Surrogate-model predictions

We ran surrogate r2SCAN+rVV10 on Pr2O3(0001) [P-3m1] with a CuGaSe2(110) [I-42d] overlayer and found that its work per unit area to separate the interface into two free surfaces is 0.8 J/m2.